ML-r²SCAN predicts that CsSrInS$_{3}$ in Cmcm (remark: without LO-TO splitting) has a highest optical phonon frequency at Γ of 332 1/cm.